Crystal, Symmetry, Theory, Predicted band gap with spin-orbit coupling [eV]
Ba2Bi2IrNb2O12, R-3m, ML-HSE, 0.75
Bi3(TeO6)(AlO3), P63, ML-HSE, 3.44
Pb5CuSb2O11, Cmcm, ML-r2SCAN+U, 1.69
yttrium platinum silicide Y2PtSi, P21/m, ML-r²SCAN, 0.00
SiSO4, Cc, ML-r2SCAN+rVV10, 5.06
Ca2Ta2O7, C2/m, ML-HSE, 6.28
CaSr3Tl2O6Cl2, Pm, ML-HSE, 2.48
MgGeTe7Ru2Au2, Pca21, ML-HSE, 0.60